Machine-learning estimates for possibly hypothetical materials:

[ML-r2SCAN] YCrAl2 (Cmcm, orthorhombic): elastic constant (C12) = 38 GPa
[ML-r2SCAN] Hf6Ga2N (P4/mmm): elastic constant (C11) = 206 GPa
[ML-r2SCAN] HfTiPtO6 (Imm2): magnetic moment = 0.000 μB per atom
[ML-r2SCAN shifted to the HSE06 gap] Cu4TeP8 (I41/a): onset of direct absorption at 10 per μm = 2.10 eV
[ML-r2SCAN+rVV10] PdGeSe3 (C2/m, monoclinic), temperature: 300 K: frequency below which heat is carried (50%) = 54.8 cm-1
[ML-r2SCAN] SrHfSi7Ge2O21 (P312): elastic constant (C11) = 192 GPa
[ML-r2SCAN] Ti5W2C7 (P-1, triclinic): universal anisotropy index = 0.037
[ML-r2SCAN] ScCrAg8BiMoO12 (P-1, triclinic): predicted least direct gap with spin-orbit coupling = 0.52 eV